Estimated by a model fitted to DFT

Task: estimate the estimated HSE06 result for the N_C-Sb_Si pair in 4H-SiC (space group P63mc).
Answer: binding energy (positive if they attract) (N_C(+1) + Sb_Si(+1) → N_C–Sb_Si(+2)) -0.71 eV